Surrogate-model predictions

ferroelectric orthorhombic hafnium oxide, Y-Mo pair (YHf–MoHf)
functional: ML-predicted HSE06
binding energy of the complex for neutral defects (positive if bound): 2.88 eV

beta-silicon carbide, vanadium interstitial defect next to a Ge dopant on a Si site
functional: estimated HSE06
binding energy of the complex for Ge_Si^{0} + vanadium_i^{3+} → (Ge_Si–vanadium_i)^{3+} (positive if bound): -0.02 eV